Machine-learning estimates, not calculations

surrogate r2SCAN gives Zr(i) in charge state +2 in ZnSe (zinc-blende) an activation energy for migration of 1.34 eV. surrogate HSE06 predicts that a nearest-neighbor pair of interstitial nitrogen and an Y_Hf substitution in monoclinic HfO2 has a binding energy with pair and constituents neutral of 2.6 eV. estimated HSE06 gives Fe occupying one Si site with the Ba_Si substitutional defect as its nearest neighbour in α-quartz SiO2 (P3221) (remark: shallow levels aren't counted) a location of ε(0/-1) above the valence band edge of 2.54 eV. ML-HSE06 predicts that a vacancy on the O sublattice paired with the Mn interstitial at nearest-neighbour distance in wurtzite ZnO (remark: shallow levels aren't counted) has a +3/+2 level, VBM-referenced of 0.76 eV. ML-estimated HSE06 gives Pt migration by the interstitial mechanism in BAs (F-43m) (zinc-blende, charge 0) a migration barrier of 1.13 eV. ML-predicted HSE06 gives a nearest-neighbor pair of an As vacancy and As replacing a Ga atom in zinc-blende GaAs (remark: shallow levels aren't counted) a transition level above valence band (+1/0) of 0.9 eV. ML-estimated HSE06 predicts that a nearest-neighbor pair of an extra, interstitial C atom and N at an O site in alpha-SnO (P4/nmm) has a pair binding energy for a Fermi level at the conduction band's bottom of 1.18 eV. ML-r2SCAN predicts that vacancy-mediated As_P (V_P partner), q = +3 in zinc-blende GaP has a long-range migration barrier of 2.36 eV. ML-predicted HSE06 predicts that a vanadium interstitial next to a substitutional Ag impurity at the Si site in sinoite (disilicon dinitride oxide) has an E_bind (positive if bound) for (Ag_{Si}-vanadiumᵢ) (q = +1) from Ag_{Si} (q = -1) + vanadiumᵢ (q = +2) of 3.13 eV. ML-r2SCAN predicts that S_O bound to a nearest-neighbour O vacancy [0] in wurtzite BeO has an energy barrier for diffusion (excluding formation) of 5.13 eV. estimated r2SCAN predicts that the Cr_Si–V_Si complex with charge +1 in Si (diamond-cubic) has a long-range migration barrier of 1.5 eV. ML-estimated HSE06 gives an extra N atom between lattice sites in the first coordination shell of one Li atom in place of a host In atom in bixbyite In2O3 (remark: shallow levels aren't counted) a +2/+1 level relative to the VBM of 0.38 eV.